Q: What does ML-r2SCAN give for amorphous Al2O3 covered by Rh3Ba (remark: a learned potential made the glass; this method failed a lab check)?
A: The effective work function is 3.47 eV.

Task: estimate the ML-r2SCAN result for monoclinic Au3AgCa (C2/m).
Answer: plasma frequency 4.87 eV

Q: What does ML-r2SCAN+rVV10 with HSE06 band edges give for CuPd(110) on Al2O3(0001) (corundum structure)?
A: The electron barrier is 5.45 eV.

Q: What does ML-r2SCAN give for ScP/AlAs(001)?
A: The interface energy is 0.88 J/m².

Q: What does ML-PBEsol give for orthorhombic Ta5HfN10 (Cmcm)?
A: The shear modulus is 98 GPa.

Task: estimate the ML-HSE06 result for AgSb2O6 (C2/c).
Answer: predicted band gap 1.72 eV

Q: What does ML-r2SCAN+U give for monoclinic MnHgTe3O12 (P2) (at 300 K)?
A: The isotopically pure lattice thermal conductivity is 3.3 W/(m K).

Q: What does ML-r2SCAN+rVV10 give for the monolayer SnS/HfTe2 interface?
A: The unrelaxed work of separation is 0.30 J/m².